{"formula": "monolayer TiS3 on Pb(110)", "xc": "ML-r2SCAN+rVV10 with HSE06 band edges", "remark": "this method failed a lab check", "electron barrier [eV]": 0.18}